formula	symmetry	method	largest atomic moment [μB]
Co9Zr3Si16B2O50	P1	ML-r2SCAN+U+rVV10	2.66